## GaNO4 (space group C2221), (001) surface, from the bulk band edges
ML-DFT-r2SCAN results
ionization energy: 8.73 eV

## Cu2TiS3 (space group C2/m), (20-1) surface, from the bulk band edges
ML-DFT-r2SCAN results
ionization energy: 5.33 eV

## orthorhombic PrClF2(102) (space group Pnma, no. 62), from the bulk band edges
ML-DFT-HSE06 results
remark: 4f levels left out
ionization energy: 8.77 eV

## BaPbS3 (space group Pnma), (101) surface, from the bulk band edges
ML-DFT-r2SCAN results
ionization energy: 5.07 eV

## orthorhombic KAgSe(100) (space group Pnma, no. 62), from the bulk band edges
ML-DFT-HSE06 results
ionization energy: 3.77 eV

## MnFe2S4 (space group Pmn21), (110) surface, from the bulk band edges
ML-DFT-r2SCAN results
ionization energy: 6.31 eV

## orthorhombic WO3(100) (space group Pnma, no. 62), from the bulk band edges
ML-r2SCAN+rVV10 results
ionization energy: 8.78 eV

## orthorhombic RbLa2AgS4(010) (space group Cmcm, no. 63), from the bulk band edges
ML-DFT-r2SCAN results
ionization energy: 3.31 eV